Estimated by a model fitted to DFT

At the ML-predicted HSE06 level, a nearest-neighbor pair of a H_i interstitial and Mn substituting for Zn in wurtzite ZnO shows a Fermi-level-dependent binding energy at the conduction band's bottom of 0.2 eV.
At the estimated HSE06 level, a nearest-neighbor pair of interstitial Fe and a Sc_Cu substitution in Cu2O (Pn-3m) shows an association energy for Sc_Cu(+2) + Fe_i(+1) → Sc_Cu–Fe_i(+3) of -1.08 eV.